A fitted model's guesses for real and hypothetical materials (not simulated directly).

ML-HSE06+SOC run on junction between AlAs and Ga₀.₈₁₂₅In₀.₁₈₇₅As grown on InAs(001) (remark: this method failed a lab check) finished: hole barrier from the first layer into the second = -0.48 eV